Surrogate-model predictions

ML-estimated r2SCAN+rVV10 predicts that HfTe3(001) [P21/m] on AgInS2(110) [I-42d] (remark: this method failed a lab check: work of separation) has a work of separation (WoS) of 0.3 J/m².